Values estimated by a neural network for possibly hypothetical materials

Compound; Space group; Case; Functional; Remark; Result
AuKS2(100) slab; No. 122; -; ML-r2SCAN+rVV10; -; IP 5.5 eV
SrSnO3/Sr0.5Ca0.5ZrO3 on Ba0.5Ca0.5TiO3(001); -; -; an ML model of a dielectric-dependent hybrid+SOC; this method failed a lab check; valence band offset Ev(SrSnO3) − Ev(Sr0.5Ca0.5ZrO3) -0.3 eV
ReZr on amorphous Al2O3 with 7 O/nm² between them; -; -; ML-r²SCAN; a learned potential made the glass; unrelaxed work of separation 2.7 J/m2
cesium fluoroborate; No. 62; S_{F}, at the allowed chemical potentials that minimize its formation energy; ML-r2SCAN with HSE06 band edges; further charges may be stable; energy of defect formation with the Fermi level at the gap centre 2.3 eV
Be3FeO4; No. 221; -; ML-r²SCAN; -; enthalpy of formation -2.3 eV atom⁻¹
Fm-3m Al(111) on Fm-3m CeO2(111); -; -; ML-r2SCAN+rVV10 with HSE06 band edges; this method failed a lab check; n-type Schottky barrier height 0.8 eV
ThSe3 bilayer; -; -; ML-r2SCAN+rVV10; this method failed a lab check; work of adhesion 0.28 J/m2
Au3CdO6; P21/c; -; ML-r2SCAN+rVV10; -; shear modulus 36 GPa
Mo4Nb3Ti2(0001) slab; No. 164; -; ML-r²SCAN; -; γ_surf 2.7 J/m2
AgO5SmU; No. 1; -; ML-r2SCANh; -; enthalpy of formation -2.9 eV atom⁻¹
BiCTi2; No. 59; -; ML-r2SCAN+rVV10; -; shear modulus 39 GPa
CK7N2; No. 12; -; ML-r²SCAN; -; Drude plasma energy ħΩ_p 2.8 eV